This document contains no calculations or measurements, only machine-learned estimates of what each named method would give. Some random noise has been added.

In the case of Bi_{Si}-Ca_{Si} in diamond cubic Si (#227), the binding energy for neutral pair from neutral constituents (positive means attraction) from ML-estimated HSE is 1.8 eV.
Result for the vacancy-dopant cluster Te2BeV in diamond cubic Si (Fd-3m) (remark: all defects neutral), ML-estimated HSE level, overall binding energy: 7.5 eV.
According to ML-estimated HSE, the sequential binding energy (energy with which the preformed neutral cluster holds one further neutral interstitial) for a single TeV defect in diamond cubic Si (Fd-3m) after capturing Zn at an interstitial site equals 4.6 eV.
Evaluating the binding energy (positive if they attract) (between neutral defects) for a pair made of a substitutional sulfur impurity and a substitutional lithium impurity in Si with ML-estimated HSE gives 3.41 eV.
The value we adopt for the ML-estimated HSE E_bind for neutral pair from neutral constituents (positive if bound) of Nb on Ge's site next to Sn on Ge's site in diamond-cubic Ge (Fd-3m) is 0.7 eV.
The ML-estimated HSE number for the association energy (neutral pair from neutral constituents, energy released on pairing) of a pair made of a C-for-Si substitution and the S interstitial in zinc-blende Si0.5Ge0.5 (F-43m, long-range-ordered alloy) is 1.0 eV.
For a system consisting of a complex of a C interstitial and a substitutional La impurity in Ge (germanium), the ML-estimated HSE binding energy for neutral pair from neutral constituents (positive = bound) is 2.1 eV.
